Surrogate-model predictions

4H-SiC in P63mc, B on Si's site next to H on Si's site by ML-estimated DFT-HSE06 (remark: shallow levels aren't counted) -> E(0/-) - E_VBM 0.46 eV
ferroelectric orthorhombic hafnium oxide, (V(Hf) + Re(Hf)) complex by ML-estimated DFT-HSE06 (remark: shallow levels aren't counted) -> E(3-/4-) - E_VBM 4.61 eV